1. In0.125Al0.1875Ga0.6875N–In0.1875Al0.8125N heterointerface, strained to GaN (0001): ML-HSE06 + SOC (remark: this method failed a lab check) electron barrier from the first layer into the second 0.5 eV